A fitted model's guesses for known or invented materials

## Na₃In₂GaWO₉ [P2], temperature: 300
ML-r²SCAN results
isotopically pure average lattice thermal conductivity at 300 K (r2SCAN, BTE): 3.2 W/(m·K)

## ZrNi₂Ga on a Cd₂SeTe(110) substrate
ML-r2SCAN with HSE06 band edges results
remark: this method failed a lab check
Schottky barrier Φn: -0.3 eV

## trigonal Li₂CeP₂(0001)/trigonal CaZn₂P₂(0001) heterointerface
ML-r2SCAN+rVV10 with HSE06 band edges results
ΔEv (Li₂CeP₂ relative to CaZn₂P₂): -0.9 eV

## CuGa₃As₂Se₂ [P4̄m2], antisite Se on the As sublattice
ML-r2SCAN+rVV10 with HSE06 band edges results
remark: further charges may be stable
charge-state transition level (+/0) referenced to the VBM: 1.0 eV

## BeAu on a diamond(001) substrate
ML-r²SCAN results
interface energy: 3.6 J m⁻²

## PtCuAl [P-62m]
ML-r²SCAN results
formation energy per atom: -0.7 eV atom⁻¹

## AuCrSnSe₃ [Cmcm], (111) surface
ML-r²SCAN results
surface energy σ: 0.4 J m⁻²

## ordered Al₀.₇₅In₁.₂₅O₃ [Ia3̄d]
ML-r2SCAN+rVV10 results
formation energy per atom: -2.3 eV atom⁻¹

## CuMg₃ [Fm3̄m]
ML-r²SCAN results
formation energy per atom: 0.0 eV atom⁻¹

## ordered Ga₀.₂Al₀.₈N [P6₃mc], carriers: holes
ML-HSE06 with spin-orbit coupling where it matters, averaged at 300 K, over all directions results
⟨mh*⟩ (HSE06): 1.7 mₑ

## LiCuSi2As5 [P3]
ML-r2SCAN+rVV10 results
bulk modulus B0: 43 GPa

## amorphous Bi86Ti14 oxide
ML-r2SCAN+rVV10 results
remark: a learned potential made the glass
dens.: 8.0 g/cc

## Mn₂SiO₅ [Pnma]
ML-r2SCAN, quasi-harmonic to first order results
average linear CTE at 300 K (r2SCAN): 5 ppm/K

## La₅Si₃O [I4/mcm]
ML-r2SCAN, quasi-harmonic to first order results
average linear CTE at 300 K (r2SCAN): 11 ppm/K

## Zr4MnAl7Ag14Ir10 [P3m1]
ML-r²SCAN results
estimated bandgap: 0.0 eV

## Cs₂Cd₃Se₄ [Ibam], carriers: both
ML-HSE06 with spin-orbit coupling where it matters results
conduction-band effective mass: 0.23 mₑ

## HfMn₃ [P6₃/mmc]
ML-r²SCAN results
plasma frequency: 1.7 eV

## AgGaS2 [C2/c], (13-1) surface, from the bulk band edges
ML-HSE06 results
ionization potential (IP): 6.4 eV

## amorphous Sn53In19Ti18Hf10 oxide
ML-r2SCAN+rVV10 results
remark: a learned potential made the glass
ΔEf: -2.3 eV atom⁻¹

## Ti₃Ir₂Au₃ [P6̄2m]
ML-r²SCAN results
plasma frequency: 3.0 eV

## In2AlAs3 [Imm2], Li on Al's site
ML-DD-RSH-CAM results
remark: further charges may be stable
charge-state transition level (0/-) referenced to the VBM: 0.1 eV

## a-Se₈₄Si₁₁As₅
ML-HSE06 results
remark: a learned potential made the glass
estimated gap without tail states: 2.4 eV

## Ba₂Nb₆O₁₅(CO₃)₂ [C2/m], V(Ba) migration, ion charge: 2, path: the easiest
ML-r2SCAN on a learned potential's paths results
activation energy for migration: 2.6 eV

## MgS/InAlAs (In content 56.25%) heterojunction (substrate: GaSb(001))
ML-HSE06 + SOC results
remark: this method failed a lab check
ΔEc (In₀.₅₆₂₅Al₀.₄₃₇₅As relative to MgS): -0.7 eV